# Estimates from a network trained on simulations for materials that may not exist

Si0.38Y0.34Al0.28OxNy glass (N/(N+O) = 0.29); ML-r2SCAN (remark: a learned potential made the glass); estimated band gap (tail states included) 3.49 eV
Ga3AlSb4 (P-43m), Mn on Ga's site; ML-r2SCAN+rVV10 with HSE06 band edges (remark: further charges may be stable); acceptor ionization energy (-/0) 0.10 eV
K3La2AcSe6 (C2/m); ML-r2SCAN+rVV10; hole effective mass 1.48 m0
trigonal BaZnO2(10-10)/tetragonal ZrSiO4(110) interface; ML-r2SCAN+rVV10 (remark: this method failed a lab check); interface separation energy 1.51 J/m^2
LaVO4 (C2/c); ML-r2SCAN+U; formation energy -3.24 eV atom⁻¹
Mn6Zn15Fe4Ni20 (P-3m1); ML-r2SCAN; Drude plasma frequency 4.46 eV
interface of β-AlGaO3 with β-Ga0.5Al1.5O3, pseudomorphic on β-AlGaO3(−201); an ML model of a dielectric-dependent hybrid + SOC (remark: this method failed a lab check); valence band step from β-Al1.5Ga0.5O3 to β-AlGaO3 0.19 eV
Sr3Ti2O7 (I4/mmm), interstitial H, in the growth that favours it most; ML-r2SCAN with HSE06 band edges (remark: further charges may be stable); defect formation energy with EF halfway between the VBM and CBM 0.01 eV